{"compound": "LaK3Si2O7", "space_group": "P63/mmc", "method": "ML-r2SCAN", "static k value": 10}